At the ML-r2SCAN+rVV10 with HSE06 band edges level, Se on Sb's site in CdGaSbSe (R3m) (remark: further charges may be stable) shows a transition level ε(+/0) measured from the VBM of 0.95 eV.

According to ML-HSE06, O-site Te (Te_O) in Ca3Al2Si3O12 garnet (remark: further charges may be stable) has a transition level ε(+/0) measured from the VBM of 2.52 eV.

At the ML-HSE06 level, Ag-site Cd (Cd_Ag) in AgAuO2 (P21/c) (remark: further charges may be stable) shows a transition level ε(+/0) measured from the VBM of 1.78 eV.

At the ML-DD-RSH-CAM level, La-site Yb (Yb_La) in LaBiCu2O2Se2 (P4mm) (remark: further charges may be stable) shows a transition level ε(+/0) measured from the VBM of 0.29 eV.

According to ML-HSE06, Cu-site vanadium in chalcopyrite-type copper iron selenide (remark: further charges may be stable) has a transition level ε(+/0) measured from the VBM of 1.11 eV.

According to ML-HSE06, a N vacancy defect (v_N) in ZnInHfN3 (P-6m2) (remark: further charges may be stable) has a transition level ε(+/0) measured from the VBM of 1.72 eV.

According to ML-HSE06, O-site C (C_O) in Li2O2 (lithium peroxide) (C2/m) (remark: further charges may be stable) has a transition level ε(+/0) measured from the VBM of 1.54 eV.

At the ML-HSE06 level, O on N's site in Sr3Co(CN)3 (P63/m) (remark: further charges may be stable) shows a transition level ε(+/0) measured from the VBM of 1.03 eV.

According to ML-DD-RSH-CAM, O-site N (N_O) in Sr4RhTaO8 (Cmmm) (remark: further charges may be stable) has a transition level ε(+/0) measured from the VBM of 1.30 eV.

At the ML-HSE06 level, a Te self-interstitial (Te_i) in Be2TeSe (I-42d) (remark: further charges may be stable) shows a transition level ε(+/0) measured from the VBM of 0.63 eV.

According to ML-HSE06, As-site Ge (Ge_As) in MgAs2 (I4122) (remark: further charges may be stable) has a transition level ε(+/0) measured from the VBM of 0.44 eV.

At the ML-r2SCAN+rVV10 with HSE06 band edges level, Mg-site Li (Li_Mg) in Mg2Sn2As3P (C2) (remark: further charges may be stable) shows a transition level ε(+/0) measured from the VBM of 0.02 eV.

At the ML-r2SCAN+rVV10 with HSE06 band edges level, Mg-site Zn (Zn_Mg) in Mg2TeSe (P3m1) (remark: further charges may be stable) shows a transition level ε(+/0) measured from the VBM of 0.01 eV.

At the ML-HSE06 level, S-site Cl (Cl_S) in Ta2Ni3S8 (Pbam) (remark: further charges may be stable) shows a transition level ε(+/0) measured from the VBM of 0.79 eV.

At the ML-HSE06 level, Th-site Ta (Ta_Th) in beta-thorium tetrachloride (remark: further charges may be stable) shows a transition level ε(+/0) measured from the VBM of 2.48 eV.

At the ML-HSE06 level, Zn-site Pm (Pm_Zn) in Zn4P6ON12 (I-43m) (remark: further charges may be stable; 4f levels left out) shows a transition level ε(+/0) measured from the VBM of 3.96 eV.

At the ML-DD-RSH-CAM level, H at an interstitial site (H_i) in RuPSe (P21/c) (remark: further charges may be stable) shows a transition level ε(+/0) measured from the VBM of 0.54 eV.

According to ML-HSE06, Hg-site La (La_Hg) in HgBeSe2 (Pna21) (remark: further charges may be stable) has a transition level ε(+/0) measured from the VBM of 1.90 eV.

At the ML-r2SCAN with HSE06 band edges level, Zr-site Sc (Sc_Zr) in KCuZrS3 (Pnn2) (remark: further charges may be stable) shows a transition level ε(+/0) measured from the VBM of 0.06 eV.

According to ML-HSE06, S on Li's site in Li4P2S6 (P-3m1) (remark: further charges may be stable) has a transition level ε(+/0) measured from the VBM of 1.38 eV.

At the ML-DD-RSH-CAM level, Cl on O's site in P2O5 (Pnma) (remark: further charges may be stable) shows a transition level ε(+/0) measured from the VBM of 6.65 eV.

At the ML-HSE06 level, P-site O (O_P) in Mg2SnGeP4 (I-4) (remark: further charges may be stable) shows a transition level ε(+/0) measured from the VBM of 0.79 eV.

According to ML-DD-RSH-CAM, Zn-site Cr (Cr_Zn) in MgZn2O3 (Imm2) (remark: further charges may be stable) has a transition level ε(+/0) measured from the VBM of 3.72 eV.

At the ML-DD-RSH-CAM level, a Sc self-interstitial (Sc_i) in Sc2Se3 (scandium(III) selenide) (Cc) (remark: further charges may be stable) shows a transition level ε(+/0) measured from the VBM of 1.79 eV.